Rough figures, taken from calculations and perturbed at random

With approximate HSE06 hybrid DFT, we obtain for the (Zn_Ga + Ga_i) complex in GaN (remark: Zn_Ga–Ga_i(0) has rearranged away from the named sites) a binding energy (positive if they attract) (Zn_Ga(-1) + Ga_i(+1) → Zn_Ga–Ga_i(0)) of 1.13 eV.

With approximate HSE06 hybrid DFT, we obtain for the (Zn_Si + F_i) complex in Si a binding energy (positive if they attract) (Zn_Si(-1) + F_i(+1) → Zn_Si–F_i(0)) of 1.49 eV.

With approximate HSE06 hybrid DFT, we obtain for the (N_O + Si_Hf) complex in o-HfO2 (space group #29) a binding energy (positive if they attract) (N_O(+3) + Si_Hf(0) → N_O–Si_Hf(+3)) of 2.3 eV.

With approximate HSE06 hybrid DFT, we obtain for the (Cl_C + P_C) complex in 4H-SiC (space group #186) (remark: Cl_C–P_C(+4) may not be converged) a binding energy (positive if they attract) (Cl_C(+3) + P_C(+1) → Cl_C–P_C(+4)) of -1.46 eV.